Rough figures, taken from calculations and perturbed at random

- wurtzite GaN, empty Ga lattice site with substitutional Sc on the Ga site as its nearest neighbour: approximate HSE06 (remark: Sc_Ga–v_Ga can rearrange into a lower defect) -1/-2 level relative to the VBM 1.38 eV
- zinc-blende GaAs in F-43m, O on As's site: approximate HSE06 (remark: the host may rearrange around O_As(-1)) location of ε(+1/-1) above the valence band edge 1.05 eV
- silicon, nearest-neighbour configuration of Sn substituting for Si and Pt at a site normally held by Si: approximate HSE06 charge-conserving binding energy for Pt_Si(+2) + Sn_Si(0) → Pt_Si–Sn_Si(+2) 0.16 eV
- rhombohedral LaAlO3 in R-3c, substitutional silicon on the aluminum sublattice next to the oxygen vacancy: approximate HSE06 (+3/+2) level measured from the valence band maximum 3.61 eV
- rock-salt MgO, missing O atom beside Na replacing a Mg atom: approximate HSE06 pair binding energy for a Fermi level at the conduction band's bottom 0.22 eV
- cassiterite (SnO2), Ca on the Sn site: approximate HSE06 thermodynamic 0/-1 level above the valence band 0.72 eV
- zinc-blende InP, S at a site normally held by P in the first coordination shell of the In vacancy: approximate HSE06 (remark: S_P–v_In can rearrange into a lower defect; v_In(0) can rearrange into a lower defect; the host may rearrange around v_In(0); v_In can rearrange into a lower defect) binding energy, neutral complex from neutral partners 1.76 eV
- hafnon, HfSiO4, Al on Si's site next to interstitial H: approximate HSE06 +1/0 level, VBM-referenced 0.12 eV
- beta-Ga2O3, single Fe atom replacing Ga immediately neighbouring a single Ge atom replacing Ga: approximate HSE06 binding energy when E_F lies at the conduction band's bottom 0.37 eV
- diamond, nitrogen in place of one carbon atom paired with a Si_C substitution: approximate HSE06 location of ε(+1/0) above the valence band edge 3.08 eV
- zinc-blende BAs, Sn atom at an interstitial site, q = +2: approximate HSE06 (remark: r2SCAN's barrier changed by +1.13 eV from the smaller supercell to the larger, so it may not be converged in the cell's size; In r2SCAN the search met a form with two or more host atoms on other elements' sites, 2.9 eV under the path's top) activation energy for migration (in all three dimensions) 2.88 eV
- wurtzite ZnO, F on the O sublattice and the Si_Zn substitutional defect side by side: approximate HSE06 charge-conserving binding energy for F_O(+1) + Si_Zn(+2) → F_O–Si_Zn(+3) -1.27 eV